Predictions of a model fitted to DFT (not first-principles results)

When an aluminum-for-zinc substitution in BaZnSe₂ (#156) (growth conditions giving the lowest defect formation energy) is calculated with ML-r2SCAN+rVV10 with HSE06 band edges (remark: further charges may be stable), the formation energy with Fermi level at valence band top (charge 0) is 0.95 eV. When a strontium-for-arsenic substitution in TaRuAs (#216) (growth conditions giving the lowest defect formation energy) is calculated with ML-r2SCAN with HSE06 band edges (remark: further charges may be stable), the formation energy with Fermi level at valence band top (charge 0) is 4.42 eV.